Predictions of a model fitted to DFT for known or invented materials (not simulated directly).

ordered In0.25Al0.75P in P-43m; ML-r2SCAN (remark: without LO-TO splitting); highest zone-center phonon frequency 436 cm-1
niobium cobalt tin germanide (Nb3Co2Sn2Ge6) in Cmmm; ML-r2SCAN (remark: without LO-TO splitting); highest zone-center phonon frequency 299 cm-1
Sr2InAlS5 in Cmc21; ML-r2SCAN (remark: without LO-TO splitting); highest zone-center phonon frequency 503 cm-1
NaAcMnW2O9 in C2221; ML-r2SCAN+U (remark: without LO-TO splitting); highest zone-center phonon frequency 901 cm-1
zinc aluminum tin phosphide (ZnAl2SnP4) in I-4; ML-r2SCAN (remark: without LO-TO splitting); highest zone-center phonon frequency 432 cm-1
Cs2RuCl6 in Fm-3m; ML-r2SCAN+rVV10 (remark: without LO-TO splitting); highest zone-center phonon frequency 329 cm-1
Ce4P3SeS12 in P21/c; ML-r2SCAN (remark: without LO-TO splitting); highest zone-center phonon frequency 592 cm-1
Cu-Mn-Ga compound Cu2MnGa in Fm-3m; ML-r2SCAN (remark: without LO-TO splitting); highest zone-center phonon frequency 220 cm-1